BaBeIn2Se6 (P-1), (111) surface; ML-DFT (r2SCAN); adsorption energy of CO by r2SCAN -0.42 eV
Sc4In2O9 (No. 165), Ga_Sc defect; ML-hybrid DFT (HSE06) (remark: further charges may be stable); transition level above valence band (0/-1) 5.15 eV
Fm-3m TbAs(100) on Im-3m W(110), fit 2; ML-r2SCAN+rVV10 (remark: this method failed a lab check); work of separation 2.53 J/m²
Ta3Sn on GaP(110); ML-DFT (r2SCAN); interface energy 0.61 J/m²
GeSeS (No. 164), temp. 300 K; ML-DFT (r2SCAN); isotopically pure lattice thermal conductivity 7.9 W/(m K)
Nb2Mg (No. 164); ML-r2SCAN+D4; estimated band gap 0.00 eV
SrZnF4 (No. 36), (010) surface, from the bulk band edges; ML-DFT (r2SCAN); ionization potential 7.83 eV
trisodium oxybromide (Na3OBr) (No. 62); ML-DFT (r2SCAN); estimated band gap 2.41 eV
Ra3Se2O9 (No. 167); ML-DFT (r2SCAN); energy of formation -1.89 eV per atom
Ti5Ga3Ni4 (No. 161); ML-DFT (r2SCAN); energy of formation -0.48 eV per atom
ScSm3O6 (No. 194); ML-hybrid DFT (HSE06); static permittivity 16.0
LaCu2 contact to AlGaN2(000-1); ML-DFT (r2SCAN); interface energy 0.42 J/m²
InxGa1−xAs (x = 0.125)/In0.0625Al0.9375As0.3125P0.6875 heterostructure on a (001) GaAs substrate; ML-HSE06 + spin-orbit coupling (remark: this method failed a lab check); electron barrier from the first layer into the second 0.01 eV
SrYF5 (C2/c), Li on Sr's site; ML-r2SCAN with HSE06 band edges (remark: further charges may be stable); transition level above valence band (0/-1) 2.46 eV
Sr2Bi2O5 (Pnma), Bi and Sr on each other's sites, charge: 0; ML-DFT (r2SCAN); energy to exchange two nearby atoms 1.65 eV
Pnma OTe(100) covered by P63/mmc Ti2AlN(10-10); ML-r2SCAN+rVV10 with HSE06 band edges (remark: this method failed a lab check); electron barrier 0.45 eV